C2S2Sc3Y (P3m1, no. 156), Sc interstitial (Sc_i), growth conditions most conducive to defect formation by ML-r2SCAN with HSE06 band edges (remark: further charges may be stable) => formation energy with Fermi level in mid gap 2.46 eV